# Output of a DFT surrogate

When SiO2-SnO2-ZnO glass (45 mol% SnO2 and 8 mol% ZnO, balance SiO2) is calculated with ML-r2SCAN+rVV10 (remark: a learned potential made the glass), the formation energy is -2.3 eV atom⁻¹. We ran ML-DFT (PBEsol) on the (01-13) face of VW3C4 (space group No. 164) and found that its work function φ is 4.6 eV. When BaCuMgSeO6 (space group F-43m) is calculated with ML-r2SCAN meta-GGA, the optical permittivity ε_opt is 4.9. When K2ZnI4 (space group No. 227) is calculated with ML-r2SCAN meta-GGA, the ion-clamped dielectric constant (r²SCAN) is 3.2. We ran an ML model of the study of a defect (r2SCAN+rVV10, against HSE06's band edges) on the Ag self-interstitial (Ag_i) in Ag2CdGeTe3S (space group No. 8) (remark: further charges may be stable) and found that its ΔE_f of the defect at midgap under optimal growth conditions for its formation is 0.7 eV. We ran ML-r2SCAN meta-GGA on Sc0.54La0.3Al0.16O1.5 glass (remark: a learned potential made the glass) and found that its static dielectric constant is 20. When Cu5Ga2 (space group No. 127) is calculated with ML-r2SCAN meta-GGA, the estimated energy gap is 0.0 eV. When Ca3C16IBr (space group No. 160) is calculated with ML-r2SCAN+rVV10, the estimated energy gap is 0.0 eV.